hexagonal Au₃NiCa₂ (P6₃/mmc); ML-r2SCAN meta-GGA; estimated electronic band gap 0.00 eV
hexagonal manganese monogermanide (MnGe) (P6/mmm); ML-DFT (PBEsol); intrinsic resistivity at 300 K 26.4 uOhm cm
YScₓIn₁₋ₓO₃ (x = 0.75)/SrZrO₃ heterostructure grown on KTaO₃(001); an ML model of a dielectric-dependent hybrid with spin–orbit coupling (remark: this method failed a lab check); conduction band offset ΔEc (positive if lower in YSc₀.₇₅In₀.₂₅O₃) -1.14 eV
monoclinic BaZr₃N₄(001) surface (C2/m); ML-r2SCAN meta-GGA; E_vac − EF 2.51 eV
non-crystalline Ge₃₂As₂₁S₄₇ (at.%); ML-r2SCAN+D3 (remark: a learned potential made the glass); formation energy per atom -0.14 eV per atom
tetragonal tribarium silicate (Ba₃SiO₅) (I4/mcm), substitutional S on the O site (S_O); ML-HSE06 hybrid DFT (remark: further charges may be stable); charge-state transition level (0/1-) referenced to the VBM 4.46 eV
Ba5V2O9 (I4/mmm); ML-DFT (PBEsol); intrinsic resistivity at 300 K 69 uOhm cm
tetragonal Ag₅Ni₆Tc₄Zn₂₅Sm₁₀ (P4/mbm); ML-r2SCAN meta-GGA; Drude plasma energy ħΩ_p 2.17 eV